Q: What does ML-r2SCAN give for the (110) surface of Ca2Ta2O7 (calcium pyrotantalate) [Cmcm]?
A: The directionally averaged tensile surface stress is 1.07 N/m.

Q: What does ML-r2SCAN give for intermetallic YIr2 (111) [Fd-3m]?
A: The directionally averaged tensile surface stress is 3.16 N/m.

Task: estimate the ML-r2SCAN result for the (100) surface of CaN2 (calcium diazenide) [Pnma].
Answer: directionally averaged tensile surface stress 0.20 N/m

Task: estimate the ML-r2SCAN result for intermetallic GdY2 (20-1) [C2].
Answer: directionally averaged tensile surface stress 0.56 N/m

Task: estimate the ML-r2SCAN result for the (100) surface of VSbO4 (vanadium antimonate) [C2/m].
Answer: directionally averaged tensile surface stress 0.07 N/m

Task: estimate the ML-r2SCAN result for the (100) surface of platinum silver silicide (Pt5AgSi) [P4/mmm].
Answer: directionally averaged tensile surface stress 2.14 N/m

Q: What does ML-r2SCAN give for the (101) surface of molybdenum cobalt silicide (Mo11CoSi24) [P1]?
A: The directionally averaged tensile surface stress is 1.69 N/m.

Q: What does ML-r2SCAN give for In2ZnSiSe4 (120) [Pmn21]?
A: The directionally averaged tensile surface stress is 0.19 N/m.

Task: estimate the ML-r2SCAN result for the (0001) surface of NiPdIrO6 [P-31c].
Answer: directionally averaged tensile surface stress -1.99 N/m

Q: What does ML-r²SCAN+U give for the (010) surface of NiMoSe4 [C2/c]?
A: The directionally averaged tensile surface stress is 0.16 N/m.

Q: What does ML-r2SCAN give for the (20-21) surface of rubidium lithium calcium phosphide (RbLi7Ca8P8) [P-6m2]?
A: The directionally averaged tensile surface stress is 0.27 N/m.

Q: What does ML-r2SCAN give for CeB2P (10-11) [R-3m]?
A: The directionally averaged tensile surface stress is 0.94 N/m.

Q: What does ML-r2SCAN give for intermetallic VPd3 (0001) [P63/mmc]?
A: The directionally averaged tensile surface stress is 1.97 N/m.

Q: What does ML-r2SCAN give for intermetallic La4Ni10In21 (40-1) [C2/m]?
A: The directionally averaged tensile surface stress is 1.38 N/m.

Q: What does ML-r²SCAN+rVV10 give for ZnIn4Sb4Te (11-20) [R3m]?
A: The directionally averaged tensile surface stress is 0.42 N/m.

Q: What does ML-r2SCAN give for the (105) surface of Ba3Ga9Al2 [Immm]?
A: The directionally averaged tensile surface stress is 0.84 N/m.